1. Sr5AgAs3 [#14], (100) surface plane: an ML model of the study of adsorption in HSE06 (starting from r2SCAN+rVV10's structures) E_ads(S) from HSE06 -2.01 eV
2. LiY2NpS6 [#146]: ML-r2SCAN+rVV10 electron band mass 9.2 m₀
3. WRh6Sn [P4/mmm], (111) surface: ML-r2SCAN E_vac − EF 4.49 eV
4. InVO3 [#221]: ML-r2SCAN predicted Eg 0.00 eV
5. SnCuO2 [P63/mmc]: ML-r2SCAN predicted Eg 0.00 eV
6. a-CoNbTa (atomic ratio Co:Nb:Ta = 81:14:5): ML-r2SCAN (remark: a learned potential made the glass) density 9.54 g/cm3
7. CaBeAlPN4 [P31]: ML-r2SCAN predicted Eg 4.19 eV
8. KCaAsO4 [#148], (0001) surface plane: ML-r2SCAN ionization potential 5.22 eV
9. YGa6/Si(111) interface: ML-r2SCAN areal energy density of the interface 0.36 J/m²
10. MnNiIrBr10 [R3]: ML-r2SCAN+rVV10 bulk modulus B 20.8 GPa
11. melt-quenched amorphous Y–Sc–Te–O–N (14.5 at.% Y, 13.7 at.% Sc, 13.3 at.% Te, 38.1 at.% O and 20.5 at.% N): ML-HSE06 (remark: a learned potential made the glass) predicted band gap (tail states included) 3.08 eV
12. crystalline TiAlN2–a-HfSiO4 interface: ML-r2SCAN (remark: a learned potential made the glass; this method failed a lab check) metal gate effective work function 3.70 eV
13. Y2O2(TeO3) [#14], (10-1) surface plane, from the bulk band edges: ML-HSE06 ionization potential 6.80 eV
14. thallium in hexagonal close-packed cobalt at 800 K: ML-r2SCAN GB segregation free energy -0.81 eV
15. Si0.34375Ge0.65625/Si0.9375Sn0.0625 on Si(110): ML-HSE06 with spin–orbit coupling (remark: this method failed a lab check) electron barrier from Si0.34375Ge0.65625 into Si0.9375Sn0.0625 -0.19 eV
16. Ba9As2S6 [#63]: ML-r2SCAN bulk modulus B 35.5 GPa
17. Pd5Si3 [#15]: ML-r2SCAN (remark: without LO-TO splitting) highest phonon wavenumber at q = 0 (without LO–TO splitting) 377 1/cm
18. SrZn2Sn3F12 [#4]: ML-r2SCAN+U predicted Eg 4.12 eV
19. Sc4PPdRh3 [#36]: ML-HSE06 predicted Eg 0.00 eV
20. melt-quenched amorphous Ta20.7Te7.1Nb1.8O70.4: ML-r2SCAN (remark: a learned potential made the glass) static dielectric constant 20.2
21. Ir(111)/1L-SnSe2 contact: ML-r2SCAN+rVV10 work per unit area to rigidly separate the interface 2.80 J/m²
22. β-(AlxGa1−x)2O3 (x = 0.25)/β-Al0.25In0.25Ga1.5O3 on β-Al0.75Ga1.25O3(001): an ML model of a dielectric-dependent hybrid with spin–orbit coupling (remark: this method failed a lab check) electron barrier from β-Al0.5Ga1.5O3 into β-Al0.25In0.25Ga1.5O3 -0.44 eV
23. Y8CSe4S3 [#166]: ML-HSE06 predicted Eg 0.00 eV
24. NaNO3(10-11)/hexagonal CuAlO2(11-20) stack: ML-r2SCAN+rVV10 with HSE06 band edges hole barrier from NaNO3 into CuAlO2 -3.06 eV